Task: estimate the ML-DFT (r2SCAN) result for Ti₂CrGa₂ [P4/mbm, #127].
Answer: unscreened plasma energy of free electrons 2.83 eV